NaB₃I₁₀? ML-estimated elastic constant C11 is 12 GPa. Inset: PbMg₀.₅₈Nb₀.₄₂O₃ (Pm-3m); ML-estimated elastic constant C11 = 175 gigapascals.